Estimates, from a fitted model

# ML-estimated static dielectric constant; ML-estimated average atomic volume [Å³]
La2Ti4O11 (C2/c), 35 12.32
Y2LuCoO6 (P21/c), 15 12.06
Yb0.97Eu0.03F3, 11 12.03
MnBi3TeO9, 32 13.27
YTlCl4, 11 29.6
Sr2FeSi2O7 (P-421m), 9 14.05
SrCa2Ge2S7, 11 24.0
Li7AsO6, 7.8 9.42